Surrogate-model predictions

P6222 NbSi2(0001) on P6/mmm YSi2(11-20) was studied in estimated r2SCAN+rVV10, where its work of separation W_sep equals 2.35 J/m^2.
Within estimated r2SCAN+rVV10, MoO3(100) deposited on NdSe2(100) is found to have a work of separation W_sep of 0.57 J/m^2.